The numbers that follow are not calculations or measurements: all are machine-learned estimates of what the specified method would give. Some random noise has been added.

For diamond containing Hf at a site normally held by C and Ag at an interstitial site as nearest neighbours (remark: all defects neutral), we find the ML-estimated HSE06 pair binding energy to be 2.01 eV.
Estimated pair stabilization energy (energy saved by combining two neutral defects into a neutral complex) for the Ba-on-Al substitution adjacent to substitutional P on the O site in LaAlO3 (R-3c) (ML-estimated HSE06): 1.2 eV.
The ML-estimated r2SCAN+rVV10 interfacial work of separation for the interface between Ru(0001) and B-ended aluminium diboride-type VB2(0001) containing O at 0.56 monolayer coverage (remark: this method has passed no lab check, and failed one on pairs that react) is 1.4 J/m².
Result for Be on a host lattice site and the Te-on-Ge substitution side by side in Ge (Fd-3m) (remark: all defects neutral), ML-estimated HSE06 level, pair binding energy: about 2.14 eV.
Note that the ML-estimated r2SCAN+rVV10 relaxed separation work for Mo(110)/tetragonal zirconia-type HfO2(101) with O at an areal density of 10.4 nm^-2 between film and substrate (remark: this method failed a lab check: a work of adhesion's change between two substrates) is about 1.5 J/m².
For the binding energy (cost of moving the two defects far apart, all species neutral) of interstitial O and interstitial S on neighbouring sites in SiGe, ML-estimated HSE06 yields about 0.96 eV.
The table lists the ML-estimated HSE06 defect-pair binding energy (all species neutral, positive for attraction) for one Ni atom in place of a host Si atom paired with an interstitial Cr atom at nearest-neighbour distance in 4H-SiC as 4.2 eV.
ML-estimated HSE06 puts the pair stabilization energy (energy saved by combining two neutral defects into a neutral complex) for the Si-on-Se substitution immediately neighbouring Ag at a site normally held by Mo in monolayer MoSe2 at 1.5 eV.
In ML-estimated r2SCAN+rVV10, the relaxed separation work (lower of the values for leaving the impurity on the film or on the substrate) associated with an overlayer of Cu(111) on IrO2(101) (rutile structure) with an amount of S equivalent to 0.56 ML at the buried interface (remark: this method has passed no lab check, and failed one on pairs that react) is about 1.33 J/m2.
Within the ML-estimated HSE06 approximation, the capture energy (drop in energy on adding one neutral interstitial to the neutral cluster) for an extra Cl atom between lattice sites held at a dopant-vacancy complex of composition Al2V in silicon takes the value 4.30 eV.
With the ML-estimated r2SCAN functional, the energy of segregation (dopant at the optimal interface site minus dopant in the semiconductor) for the CuSe2/Si(001) interface with the Sn-on-Si substitution (remark: an idealized interface) works out to -0.5 eV.
Our ML-estimated r2SCAN estimate of the dopant segregation energy (best interface site relative to the semiconductor interior, negative if the interface is preferred) for an interstitial S atom at the W/Si(111) interface (remark: an idealized interface) is -2.5 eV.
Note on the 1NN complex of Co at an interstitial site with Br on the As sublattice in zinc-blende AlAs: pair binding strength (energy by which the neutral pair lies below its separate neutral constituents) with ML-estimated HSE06 is 0.26 eV.
Based on ML-estimated r2SCAN, the dopant segregation energy for the Al-on-Si substitution at an interface site in the PdGe/Si(001) stack (remark: an idealized interface) is estimated at about -0.9 eV.
For reference, the ML-estimated HSE06 binding energy (drop in energy from two distant neutral defects to one neutral pair) for the 1NN complex of the C_Zn substitutional defect with Ca at a site normally held by Zn in zinc-blende ZnTe is 0.1 eV.
